Please note that all values here are machine-learned estimates of the indicated method's results, not actual calculations or measurements. Some random noise has been added.

If surrogate DFT-r2SCAN is used for an interstitial Zr atom at an interface site in the a-Si0.7Ge0.3O2/Si(001) stack (remark: an idealized interface; a learned potential made the glass), the resulting bulk-to-interface segregation energy is about -2.6 eV.
The surrogate r2SCAN+rVV10 prediction for the work of adhesion (energy per area to part the interface into relaxed surfaces, leaving the impurity where the energy is lower) of the Ni(111)/baddeleyite-structured ZrO2(001) stack with 11.2 atoms of B per square nanometre between the layers (remark: this method failed a lab check: a work of adhesion's change between two substrates) is about 2.07 J m-2.
Within the surrogate DFT-HSE06 approximation, the complex binding energy (sum of the two neutral formation energies minus that of the neutral pair) for the nearest-neighbour pair of a single S atom replacing Se and an added Co atom on top of the layer in single-layer WSe2 takes the value about 0.71 eV.
For the Ba(110)/TiC(110) interface after the addition of 11.4 atoms of P per square nanometre (remark: not checked against measurements), surrogate DFT-r2SCAN gives the work of separation (relaxed, with the impurity staying on whichever surface gives the lower energy) as 1.68 J m-2.
Surrogate DFT-HSE06 predicts the binding energy Eb for neutral defects (positive if bound) for the complex formed by a substitutional Si impurity at the O site and an interstitial Zr atom (Si_O–Zr_i) in rutile germania (P42/mnm) to be 1.64 eV.
If surrogate DFT-HSE06 is used for the La_Si-Nbᵢ associate in zinc blende SiGe (F4̄3m, modeled as an ordered alloy), the resulting pairing energy for neutral defects (energy cost of separating the pair) is 2.1 eV.
The surrogate r2SCAN+rVV10 functional places the interfacial work of separation (both surfaces relaxed, impurity retained by the one that binds it more strongly) for the Co(0001)/La2O3(0001) boundary decorated with N at 10.0 atoms per nm² (remark: this method failed a lab check: a work of adhesion's change between two substrates) at 0.49 J m-2.
